These calculated values have been blurred a little, so none is exact.

Within approximate r2SCAN+rVV10 with HSE06 band edges, the conduction band offset (Bi2OS2 relative to AlInN2) for Bi2OS2(001) [P4/nmm] deposited on AlInN2(100) [Pmc2_1] [wurtzite (11-20)] comes to -0.7 eV.
This section concerns La2Zr2O7(110) [Fd-3m] deposited on ZnSnP2(110) [I-42d], whose conduction band offset (La2Zr2O7 relative to ZnSnP2) in approximate r2SCAN+rVV10 with HSE06 band edges is 1.06 eV.
We report the approximate r2SCAN+rVV10 with HSE06 band edges conduction band offset (Sr3Ti2O7 relative to Si3Ge) for I4/mmm Sr3Ti2O7(001) on P-4m2 Si3Ge(110) [diamond structure (100)] as about -0.8 eV.
The entry for RuSb2(010) [Pnnm] deposited on ScNiSb(110) [F-43m] records the approximate r2SCAN+rVV10 with HSE06 band edges conduction band offset (RuSb2 relative to ScNiSb) as -0.07 eV.
The conduction band offset (Nb2O5 relative to CuInSe2) that approximate r2SCAN+rVV10 with HSE06 band edges assigns to Nb2O5(100) [C2/c] deposited on CuInSe2(101) [I-42d] is -0.42 eV.
When AlAs(111)A [F-43m] deposited on La2O3(0001) [P-3m1] is treated with approximate r2SCAN+rVV10 with HSE06 band edges, the conduction band offset (AlAs relative to La2O3) is about 0.2 eV.
At the approximate r2SCAN+rVV10 with HSE06 band edges level, the conduction band offset (Si3N4 relative to CaMg2As2) for Si3N4(10-10) [P6_3/m] deposited on CaMg2As2(0001) [P-3m1] is 2.19 eV.
Q: What is the approximate r2SCAN+rVV10 with HSE06 band edges conduction band offset (PbTi3O7 relative to CaMoO4) for P21/m PbTi3O7(001) on I41/a CaMoO4(112)? A: about 0.69 eV.
Going by approximate r2SCAN+rVV10 with HSE06 band edges, the conduction band offset (Ba2HfS4 relative to Ag2BaS2) for Ba2HfS4(110) [I4/mmm] deposited on Ag2BaS2(10-11) [P-3m1] should be -1.2 eV.
Turning to P21/c HfO2(10-1) on P4mm BaTiO3(110), the approximate r2SCAN+rVV10 with HSE06 band edges conduction band offset (HfO2 relative to BaTiO3) amounts to 2.36 eV.
For a system consisting of Fdd2 TiP2S6(100) on Pna21 ZnGeN2(010), the approximate r2SCAN+rVV10 with HSE06 band edges conduction band offset (TiP2S6 relative to ZnGeN2) is -1.57 eV.
The predicted conduction band offset (PbSe relative to InAs) for PbSe(110) [Fm-3m] deposited on InAs(110) [F-43m], using approximate r2SCAN+rVV10 with HSE06 band edges, is -0.01 eV.
In approximate r2SCAN+rVV10 with HSE06 band edges, the conduction band offset (Ge2Sb2Te5 relative to CaHBr) associated with Ge2Sb2Te5(0001) [P-3m1] deposited on CaHBr(001) [P4/nmm] is about -2.9 eV.
